Approximate values: calculated results with some random noise added.

Modelling Si0.84375Ge0.15625/Ge on Si0.84375Ge0.15625(001) with approximate HSE06+SOC, one finds that the valence-band edge of Si₀.₈₄₃₇₅Ge₀.₁₅₆₂₅ above that of Ge is about -0.70 eV.
In approximate HSE06 hybrid DFT, the binding energy E_b (isolated defects minus complex) for neutral defects associated with the (F_S–Re_Mo) defect complex in molybdenite (MoS₂) (P6₃/mmc, #194) (remark: the donor level of Re_Mo is probably too deep) is 0.91 eV.
The value we adopt for the approximate HSE06 hybrid DFT binding energy E_b (isolated defects minus complex) for neutral defects of Cd on Ga's site next to In on Ga's site in wurtzite GaN (P63mc) is about -0.04 eV.
For N on P's site next to Zn on Ga's site in zinc-blende GaP (F-43m), the E(d = 4.52 Å) − E(nearest pair) for q = -1 (lowest found) expected from approximate r2SCAN meta-GGA is -0.01 eV.
Approximate HSE06 hybrid DFT | Mg on Zr's site next to Nb on Zr's site in monoclinic ZrO2 (P21/c) | charge-state transition level (2−/3−) under the CBM | about 0.71 eV
In the approximate HSE06 hybrid DFT description of the (Sr_Hf–V_O) defect complex in ordered Hf₀.₅Zr₀.₅O₂ (Pc, #7, ordered arrangement of the alloy atoms), the metastable charge-state transition level (+/0) under the CBM is about 4.85 eV.
Approximate r²SCAN with HSE06 band edges Schottky barrier height for holes for GaN(0001) with a BeCu overlayer (remark: this method failed its lab check): 2.55 eV.
The short answer is that the approximate r2SCAN meta-GGA ΔG_seg (bulk → GB) for vanadium solute in Ir at 850 K is 0.00 eV.
For the bulk-to-site segregation energy for As at film void site 1 (neighbors Ti ×1, Ge ×3, Si ×4) in a-Ti₀.₅₀(Si,Ge)0.50/Si₀.₅Ge₀.₅ contact stack sample #14, the approximate r²SCAN (Ansatz, on VASP's structure, force limit: 0.01) value is about 1.9 eV.
For the interface of GaAs on Ge(001), approximate r2SCAN meta-GGA gives the conduction-band edge of GaAs above that of Ge as about -0.1 eV.
Within the approximate r2SCAN meta-GGA approximation, the E(d = 3.79 Å) − E(nearest pair) for q = 0 (lowest found) for the (F_O–N_O) defect complex in alpha-Al₂O₃ takes the value 0.25 eV.
Note that the approximate r2SCAN meta-GGA upper bound on the 3D migration barrier for Zn migration by the interstitial mechanism in ZrO2 (P21/c, monoclinic, charge 0) is 2.34 eV.
